{"compound": "La8VCo18Sn4", "space_group": "P321", "method": "ML-r2SCAN", "wavelength (dip in reflectance) [nm]": 516}
{"compound": "K3Pd3P2", "space_group": "Cmc21", "method": "ML-r2SCAN", "wavelength (dip in reflectance) [nm]": 539}
{"compound": "In2FeSi", "space_group": "P4/mmm", "method": "ML-r2SCAN", "wavelength (dip in reflectance) [nm]": 526}
{"compound": "Sc3InZnAl2Ge2", "space_group": "Amm2", "method": "ML-r2SCAN", "wavelength (dip in reflectance) [nm]": 502}
{"compound": "Sr4La4MgAl", "space_group": "P2/m", "method": "ML-r2SCAN", "wavelength (dip in reflectance) [nm]": 519}
{"compound": "NaAg2Ge3F6", "space_group": "Cmcm", "method": "ML-r2SCAN+U+rVV10", "wavelength (dip in reflectance) [nm]": 498}
{"compound": "ScPt2GaSi", "space_group": "Imm2", "method": "ML-r2SCAN", "wavelength (dip in reflectance) [nm]": 495}
{"compound": "HfMn3CoP2", "space_group": "P-6m2", "method": "ML-r2SCAN", "wavelength (dip in reflectance) [nm]": 487}
{"compound": "Ca3ScHf2Sb6", "space_group": "C2/m", "method": "ML-r2SCAN", "wavelength (dip in reflectance) [nm]": 465}
{"compound": "Ba3Zn2Al4", "space_group": "C2/m", "method": "ML-r2SCAN", "wavelength (dip in reflectance) [nm]": 524}
{"compound": "LaPd2Sn", "space_group": "Cmcm", "method": "ML-r2SCAN", "wavelength (dip in reflectance) [nm]": 467}
{"compound": "SrCa2Au3", "space_group": "Cmmm", "method": "ML-r2SCAN", "wavelength (dip in reflectance) [nm]": 501}